Rough figures, taken from calculations and perturbed at random.

The table lists the approximate r2SCAN unrelaxed work of separation for the crystalline VN–a-HfO2 interface, with 7 interfacial O atoms per nm² (remark: a learned potential made the glass) as about 4.11 J/m².
Question: For a Mo0.75W0.25Te2/PtTeS van der Waals heterostructure (remark: unreliable, as it has next to no gap; this method failed a lab check: barrier for holes), what is the hole barrier from the lower sheet into the upper in approximate r²SCAN+rVV10 with HSE06 band edges? Answer: about -0.74 eV.
For ZrSeS on Mo0.25W0.75Te2 (remark: unreliable, as it has next to no gap; this method failed a lab check: barrier for holes), the hole barrier from the lower sheet into the upper expected from approximate r²SCAN+rVV10 with HSE06 band edges is 1.24 eV.
Our approximate HSE06 estimate of the segregation energy (from the interior of Al0.25Ga0.75N) for a substitutional Be impurity (Al or Ga site) at the Al0.25Ga0.75N/GaN(0001) interface (sheet concentration of 2.85×10¹⁴ atoms/cm²) is -0.1 eV.
The entry for BiTaO4(010)/Zr3GeO8(101) records the approximate r²SCAN+rVV10 with HSE06 band edges valence offset (film less substrate) as 0.84 eV.
The approximate HSE06 prediction for the energy relative to the main interface site (in place of As, in the second atomic layer of GaAs) of C in place of As at the interface of In0.25Ga0.75As on GaAs(001) (1.56×10¹⁴ per cm²) is 0.1 eV.
Approximate HSE06 segregation energy (from the interior of In0.5Ga0.5P) for Ge in place of Ga or In at the interface of In0.5Ga0.5P on GaAs(001) (1.56×10¹⁴ per cm²): -0.06 eV.
The approximate r²SCAN+rVV10 with HSE06 band edges data give the hole barrier from the lower sheet into the upper for a Mo0.75W0.25S2/SnSe2 van der Waals heterostructure (remark: this method failed a lab check: barrier for holes) as about -0.01 eV.
The approximate r²SCAN+rVV10 with HSE06 band edges result for the electron barrier from the lower sheet into the upper of ScOBr on BN is -2.2 eV.
Method: approximate HSE06; property: metastable transition level below conduction band (+2/+1); structure: a pair made of silicon incorporated on the aluminum sublattice and germanium incorporated on the aluminum sublattice (Si_{Al}–Ge_{Al}) in corundum (aluminum(III) oxide); value: 3.66 eV.
For a solid solution of sodium in nickel at a temperature of 700 K, the free energy of segregation to grain boundaries expected from approximate r2SCAN is about -0.8 eV.
